Estimates for ideal, clean interfaces

Crystal	Method	Work of separation [J/m²]
tetragonal Co2B(211) deposited on fcc Rh(111)	ML-r2SCAN+rVV10	4.99
B2 YAg(100) deposited on tetragonal Hf3Te2(001)	ML-r2SCAN+rVV10	1.67
Pnma Na2S5(001) on P-3m1 Ho2O2Se(01-11)	ML-r2SCAN+rVV10	0.5
cubic YB12(100) deposited on cubic Sr3SnO(110)	ML-r2SCAN+rVV10	1.29